SrCeVCoO6F2 (space group P-1) | ML-r2SCAN0 (remark: without LO-TO splitting) | top optical phonon 925 cm⁻¹
MoO3 (space group R-3c) | ML-r2SCAN (remark: without LO-TO splitting) | top optical phonon 953 cm⁻¹
BaCo2O3 (space group I4_1/amd) | ML-r2SCAN (remark: without LO-TO splitting) | top optical phonon 642 cm⁻¹
FeLaMgMoO6 (space group P2_1) | ML-r2SCAN+U (remark: without LO-TO splitting) | top optical phonon 739 cm⁻¹
Ca2O10Si2TiZr (space group P-1) | ML-r2SCAN (remark: without LO-TO splitting) | top optical phonon 973 cm⁻¹
Mg2AlB4O (space group P-3m1) | ML-r2SCAN+U (remark: without LO-TO splitting) | top optical phonon 869 cm⁻¹
Ag2MgGeTe2Se2 (space group C2) | ML-r2SCAN+rVV10 (remark: without LO-TO splitting) | top optical phonon 284 cm⁻¹
Mn7Al5Ga15Se27S7 (space group Pm) | ML-r2SCAN+rVV10 (remark: without LO-TO splitting) | top optical phonon 427 cm⁻¹
Na2S2SeZr (space group C2/m) | ML-r2SCAN (remark: without LO-TO splitting) | top optical phonon 311 cm⁻¹
CuO4Se (space group P-1) | ML-r2SCAN+U (remark: without LO-TO splitting) | top optical phonon 923 cm⁻¹
CaGa4O12Sb2 (space group I4/m) | ML-r2SCAN+U (remark: without LO-TO splitting) | top optical phonon 781 cm⁻¹
Ag2Br12CdLi4Mg2 (space group I-42m) | ML-r2SCAN+rVV10 (remark: without LO-TO splitting) | top optical phonon 362 cm⁻¹
AgF14NiY2Zn2 (space group P-1) | ML-r2SCAN (remark: without LO-TO splitting) | top optical phonon 539 cm⁻¹
K3LiPb4Te6 (space group C2/c) | ML-r2SCAN+rVV10 (remark: without LO-TO splitting) | top optical phonon 229 cm⁻¹
I14Na6SrZn3 (space group Cc) | ML-r2SCAN+rVV10 (remark: without LO-TO splitting) | top optical phonon 202 cm⁻¹
Ca2O25Sr11Ti6 (space group I4/mmm) | ML-r2SCAN (remark: without LO-TO splitting) | top optical phonon 785 cm⁻¹